Surrogate-model predictions

At the ML-predicted HSE06 level, the B_Al-Si_Al pair in α-Al2O3 shows a binding energy evaluated at the conduction band's bottom of 0.68 eV.

According to estimated HSE06, Ag occupying one Ge site next to an interstitial F atom in diamond-cubic Ge in Fd-3m has a binding energy, neutral complex from neutral partners of 0.86 eV.

According to ML-predicted HSE06, Cl on C's site next to O on Si's site in 4H-SiC has an energy released by the reaction Cl_C(-1) + O_Si(0) → Cl_C–O_Si(-1) of 4.23 eV.

At the ML-HSE06 level, C on O's site next to Si on Zn's site in wurtzite ZnO in P63mc (remark: shallow levels aren't counted) shows a depth of the +2/+1 level below the CBM of 1.92 eV.

According to ML-HSE06, a nearest-neighbor pair of a missing Hf atom and a Hf vacancy in monoclinic HfO2 in P21/c has a stabilization energy of the pair in v_Hf(-2) + v_Hf(-2) → v_Hf–v_Hf(-4) of 1.39 eV.

According to surrogate HSE06, the nearest-neighbour pair of N substituting for O and Se occupying one O site in InGaZnO4 in P2/m (an ordered alloy) (remark: shallow levels aren't counted) has a (+4/+2) level measured from the valence band maximum of 0.85 eV.

At the estimated HSE06 level, a carbon interstitial beside a carbon atom occupying a nitrogen site in wurtzite AlN (remark: shallow levels aren't counted) shows a +1/0 ionization level above the VBM of 3 eV.

According to ML-estimated HSE06, O occupying one N site and Sr on the Si sublattice on neighbouring sites in beta-Si3N4 in P63/m has an energy gain upon O_N(+1) + Sr_Si(-2) → O_N–Sr_Si(-1) of 3.05 eV.

According to estimated HSE06, a nearest-neighbor pair of a H_i interstitial and substitutional K on the C sublattice in diamond (remark: shallow levels aren't counted) has a E_C − ε(+1/0) of 4.44 eV.

According to ML-estimated HSE06, an O interstitial beside Nb replacing a Si atom in α-quartz SiO2 has a binding energy (positive if they attract) (Nb_Si(+1) + O_i(-2) → Nb_Si–O_i(-1)) of 4.07 eV.

At the surrogate HSE06 level, the 1NN complex of a single In atom replacing Ga with a single Li interstitial in β-Ga2O3 shows a binding energy of the neutral pair of 0.03 eV.

According to estimated HSE06, one As atom in place of a host Ga atom paired with C at a site normally held by N at nearest-neighbour distance in wurtzite GaN in P63mc has a binding energy associated with As_Ga(+2) + C_N(-1) → As_Ga–C_N(+1) of 1.86 eV.

At the estimated HSE06 hybrid DFT level, interstitial vanadium next to a substitutional Te atom in diamond cubic Si shows a binding energy (positive if they attract) (Te_Si(+1) + vanadium_i(+1) → Te_Si–vanadium_i(+2)) of 0.34 eV.

According to ML-estimated HSE06, the Cu_B-F_N complex in bulk hexagonal BN has a binding energy (positive if they attract) (between neutral defects) of 6.47 eV.

According to surrogate HSE06, Sn substituting for Mo and Re on the Mo sublattice on neighbouring sites in 2H-MoS2 has a binding energy, neutral complex from neutral partners of 1.2 eV.

At the estimated HSE06 level, N substituting for O immediately neighbouring the Mo-on-Be substitution in wurtzite BeO shows a binding energy associated with Mo_Be(-2) + N_O(-1) → Mo_Be–N_O(-3) of -0.64 eV.

According to ML-HSE06, the 1NN complex of an extra O atom between lattice sites with Ga occupying one Zr site in monoclinic ZrO2 has a charge-conserving binding energy for Ga_Zr(-1) + O_i(-2) → Ga_Zr–O_i(-3) of 0.01 eV.

At the ML-HSE06 level, the nearest-neighbour pair of C on the Zr sublattice and a single H interstitial in HfZrO4 in Pc (an ordered alloy) (remark: shallow levels aren't counted) shows a ε(+1/-1) above the valence band maximum of 3.46 eV.